| Formula | Method | Remark | Effective work function (EWF) [eV] |
|---|---|---|---|
| largely disordered WY–a-ZrO2 interface, with 2 interfacial O atoms per nm² | ML-r2SCAN meta-GGA | a learned potential made the glass; this method failed a lab check | 3.48 |
| Mo3Ni–a-HfO2 interface | ML-r2SCAN meta-GGA | a learned potential made the glass; this method failed a lab check | 3.95 |